crystal  space group  case  theory  remark  result
Cu2BeZrS4  Fddd, No. 70  -  ML-r²SCAN  -  hole effective mass 1.04 m_0
TiNbAs2  P-3m1, No. 164  -  ML-PBEsol  -  formation enthalpy -0.80 eV per atom
Ag6InGa  P4/mmm, No. 123  Ag_i diffusion, path: the easiest  ML-r²SCAN on a learned potential's paths  -  E_m 0.04 eV
CrSb(0001) contact on RbNdS2(10-14)  -  -  ML-r²SCAN+rVV10 with HSE06 band edges  this method failed a lab check; 4f levels left out  n-type Schottky barrier height 0.49 eV
C9H12O8Zn  P-1, No. 2  -  ML-r²SCAN+rVV10  -  hole effective mass 6.2 m_0
CaWO4  I41/a, No. 88  interstitial hydrogen (H_i)  ML-HSE06  further charges may be stable  (0/-1) defect level above the top of the valence band 4.70 eV
Hf5Ga3Si3Pt  P-6, No. 174  -  ML-r²SCAN  -  bulk elastic modulus 146 GPa
ScIrS3  P-1  Sc migration by the vacancy mechanism, charge: 2, path: the easiest  ML-r²SCAN+rVV10 on a learned potential's paths  -  E_m 1.63 eV
SrBi2Ta2O9  Cmc21, No. 36  tungsten at the tantalum position (WTa), growth conditions giving the lowest defect formation energy  ML-r²SCAN with HSE06 band edges  further charges may be stable  defect formation energy at mid-gap -0.15 eV
Ag(110) contact on La2TiO5(001)  -  -  ML-r²SCAN+rVV10 with HSE06 band edges  this method failed a lab check  n-type Schottky barrier height 1.70 eV
InSnO(BO3)  Pnma, No. 62  -  ML-r²SCAN+U  -  bulk elastic modulus 72 GPa
Sr2ZnS3  Pnma  -  ML-r²SCAN+rVV10  -  hole effective mass 1.24 m_0
Be11CrFeB11O24  Cmm2  at 300 K  ML-r²SCAN+U  -  isotope-pure lattice thermal conductivity (LTC) 37 W m⁻¹ K⁻¹
amorphous 74Lu₂O₃–26Nb₂O₅ (mol%)  -  -  ML-r²SCAN+rVV10  a learned potential made the glass  volumetric mass density 8.06 g cm⁻³
Cu(111)/WSSe monolayer (S side down)  -  -  ML-r²SCAN+rVV10 with HSE06 band edges  this method failed a lab check  n-type Schottky barrier height 0.43 eV
Ti3FeCo2Sb3  R3m, No. 160  -  ML-r²SCAN  -  formation enthalpy -0.50 eV per atom
monolayer SnO on HfTe2  -  -  ML-r²SCAN+rVV10  -  work per unit area to rigidly separate the interface 0.20 J/m^2
NaFeI4O12 bilayer  -  -  ML-r²SCAN+rVV10  this method failed a lab check  work of separation W_sep 0.661 J/m^2
Li6Mg3Si2SnS12  P1  -  ML-r²SCAN  -  bulk elastic modulus 39.4 GPa
Ag2Ti4O9  C2/m  -  ML-r²SCAN  -  formation enthalpy -2.65 eV per atom
Zr9O2C4 (10-13) surface  P-3c1, No. 165  -  ML-r²SCAN  -  surface formation energy 2.05 J/m^2
Sc3Mn2Ir  R-3m, No. 166  -  ML-r²SCAN  -  rigidity modulus 49 GPa
SrLa2In2O7  P42/mnm  (110) surface  ML-r²SCAN  -  surface formation energy 1.16 J/m^2
Ga(010)/NbC(001) (rock salt structure)  -  -  ML-r²SCAN+rVV10  this method failed a lab check  W_sep 1.56 J/m^2
NbAl3 on O-terminated diamond(110)  -  -  ML-r²SCAN with HSE06 band edges  this method failed a lab check  n-type Schottky barrier height 3.08 eV
Be2TeO  Cm  Al on Be's site  ML-r²SCAN with HSE06 band edges  further charges may be stable  (+1/0) defect level above the top of the valence band 2.23 eV
amorphous In84Ni16 oxide  -  -  ML-r²SCAN+rVV10  a learned potential made the glass  Young modulus 108 GPa
Mg5TeSe4  I4/mmm, No. 139  Te and Mg on each other's sites, charge: 0  ML-r²SCAN  -  energy required to interchange two atoms on nearby lattice sites 5.45 eV
amorphous Mg47B47P6 oxide  -  -  ML-r²SCAN+rVV10  a learned potential made the glass  energy of formation -2.76 eV per atom
bilayer AcAgP2Se6  -  -  ML-r²SCAN+rVV10  this method failed a lab check  work of separation W_sep 0.264 J/m^2
6H-SiC(000-1)/ZrPd3 interface  -  -  ML-r²SCAN  -  specific interfacial energy 1.54 J/m^2
monolayer SnS2 on PtTe  -  -  ML-r²SCAN+rVV10  -  work per unit area to rigidly separate the interface 0.26 J/m^2